Compound & Symmetry & Method & Remark & Highest-frequency Γ mode without LO–TO splitting [cm⁻¹] \\
\hline
La$_{3}$AlVSe$_{7}$ & No. 56 & ML-r2SCAN+rVV10 & without LO-TO splitting & 401 \\
CaAg$_{2}$VO$_{4}$ & No. 2 & ML-r2SCAN+U & without LO-TO splitting & 735 \\
PrAlO$_{3}$ & No. 62 & ML-r2SCAN & without LO-TO splitting & 760 \\
ScCoBi$_{6}$O$_{12}$ & No. 2 & ML-r2SCAN+rVV10 & without LO-TO splitting & 668 \\
CuZn3InS5 & P1 & ML-r2SCAN & without LO-TO splitting & 342 \\
CoGaO$_{3}$ & No. 194 & ML-B3LYP & without LO-TO splitting & 771 \\
MnGaNpO$_{6}$ & No. 102 & ML-r2SCAN+U & without LO-TO splitting & 755 \\
ν-NdBO$_{3}$ & - & ML-r2SCAN & without LO-TO splitting & 1366 \\
Sr$_{3}$Sc$_{2}$TeO$_{9}$ & No. 186 & ML-r2SCAN & without LO-TO splitting & 813 \\
Sc$_{4}$Al$_{6}$O$_{15}$ & No. 15 & ML-r2SCAN & without LO-TO splitting & 891 \\
Ca$_{2}$MgTeO$_{6}$ & No. 225 & ML-r2SCAN & without LO-TO splitting & 799 \\
SiO(OH) & No. 22 & ML-r2SCAN+U & without LO-TO splitting & 3316 \\
Pa$_{2}$HfO$_{7}$ & No. 166 & ML-r2SCAN & without LO-TO splitting & 717 \\
MnZrS$_{3}$ & No. 11 & ML-r2SCAN & without LO-TO splitting & 355 \\
CsLa$_{2}$CuO$_{4}$ & No. 2 & ML-r2SCAN+rVV10 & without LO-TO splitting & 634 \\
Y$_{3}$Co$_{4}$Sn$_{3}$S$_{6}$ & No. 2 & ML-r2SCAN & without LO-TO splitting & 370 \\